Hg2CdZnSeS3 in Cm
functional: ML-r²SCAN+rVV10
phonon free energy at 1000 K: -466 meV per atom

Sc₃Al in Immm, No. 71
functional: ML-DFT-r2SCAN
phonon free energy at 1000 K: -355 meV per atom

Ir₂TiC₃ in P3̄m1, No. 164
functional: ML-DFT-r2SCAN
phonon free energy at 1000 K: -212 meV per atom

SrCa₃Se₄ in P6₃/mmc, No. 194
functional: ML-r²SCAN+rVV10
phonon free energy at 1000 K: -419 meV per atom